# Predictions of a model fitted to DFT for materials that may not exist (not calculations)

According to ML-r²SCAN+rVV10 with HSE06 band edges, Bi(0001) on top of andalusite-structured Al₂SiO₅(101) has a barrier height Φ_Bn of 2.7 eV. At the ML-r²SCAN+rVV10 on a learned potential's paths level, Ba vacancy hopping in hexagonal BaAuAs (P6₃/mmc) (path: the easiest) shows a diffusion barrier of 2.0 eV. At the ML-r²SCAN+rVV10 level, glassy B₂O₃-SiO₂-WO₃-TeO₂ (26.1 mol% WO₃, 24.2 mol% B₂O₃ and 11.2 mol% TeO₂, balance SiO₂) (remark: a learned potential made the glass) shows a density (d) of 3.4 g/cm^3. At the ML-GGA-PBEsol level, the (001) face of monoclinic RbLiMg₂Si₄O₁₀F₂ (C2/m) shows an ionisation energy of 5.6 eV. According to ML-r²SCAN, the (110) face of B2 YPd has an electron work function of 3.2 eV. At the ML-r²SCAN level, YHfPSe (R3m) shows a compression modulus of 108 GPa. At the ML-r²SCAN with HSE06's shift level, amorphous Zn26Ga10Ba20Se44 (remark: a learned potential made the glass; this method failed a lab check) shows an estimated E_Tauc of 2.2 eV. According to ML-HSE06 on a learned potential's paths, Y vacancy hopping in orthorhombic YSi₃N₅ (P2₁2₁2₁) (ion charge: 3, path: the easiest) has a diffusion barrier of 3.0 eV. According to ML-r²SCAN+rVV10, trigonal RhSF (P3m1) (at 300 K) has a κ_L (isotopically pure) of 36 W/m-K. At the ML-r²SCAN+rVV10 level, the (100) surface of BaUS3 (Pnma) shows an ionisation energy of 4.8 eV. At the ML-r²SCAN level, Mo with Ca in solid solution (700 K) shows a GB segregation free energy of -1.5 eV. According to ML-r²SCAN on a learned potential's paths, Y migration by the interstitial mechanism in YN (Fm-3m) (charge: 3, path: the easiest) has a diffusion barrier of 1.3 eV.